{"formula": "monoclinic Ba3B2As4", "sg": "C2/c, #15", "xc": "ML-r²SCAN+rVV10", "remark": "without LO-TO splitting", "maximum zone-center phonon frequency (no LO-TO splitting) [cm^-1]": 817}
{"formula": "amorphous Ge35Sb12Te53", "xc": "ML-r²SCAN+D3", "remark": "a learned potential made the glass", "formation energy per atom [eV/atom]": 0.04}
{"formula": "amorphous 52SiO2–24SnO2–24CaO (mol%)", "xc": "ML-r²SCAN+rVV10", "remark": "a learned potential made the glass", "ρ [g/cm3]": 3.55}
{"formula": "monoclinic MgGaAlSiN4", "sg": "Pc, #7", "xc": "ML-r²SCAN and r²SCAN+rVV10", "static relative permittivity": 8.5}
{"formula": "Ba5Ra15Te4S16", "sg": "C2/c", "xc": "ML-r²SCAN and r²SCAN+rVV10", "static relative permittivity": 12.9}
{"formula": "triclinic lithium gallate (LiGaO2)", "sg": "P-1, #2", "case": "interstitial Li (Li_i) diffusion, ion charge: 1, path: the easiest", "xc": "ML-r²SCAN+rVV10 on a learned potential's paths", "migration energy ΔE_m [eV]": 0.37}
{"formula": "triclinic Li5Cr4BiO16", "sg": "P-1, #2", "xc": "ML-r2SCAN meta-GGA", "heat of formation [eV/atom]": -1.99}
{"formula": "hexagonal hafnium (Hf)", "sg": "P6_3/mmc, #194", "case": "dilute S solute", "xc": "ML-r2SCAN meta-GGA", "ΔH_sol (elemental solute reference) [eV]": -0.46}
{"formula": "cubic magnesium stannide (Mg2Sn)", "sg": "Fm-3m, #225", "case": "Mg vacancy hopping, ion charge: 2, path: the easiest", "xc": "ML-HSE06 on a learned potential's paths", "migration energy ΔE_m [eV]": 0.55}
{"formula": "ZrSiO4(100) (zircon type) covered by Bi(0001)", "xc": "ML-r²SCAN+rVV10 with HSE06 band edges", "Φ_Bn [eV]": 1.91}
{"formula": "LaY2GaO6", "sg": "Pna21", "case": "(110) surface, from the bulk band edges", "xc": "ML-r2SCAN meta-GGA", "ionization potential [eV]": 5.49}
{"formula": "monoclinic MgAl3SiP5", "sg": "P2_1, #4", "case": "(001) facet, from the bulk band edges", "xc": "ML-HSE06 hybrid DFT", "ionization potential [eV]": 5.98}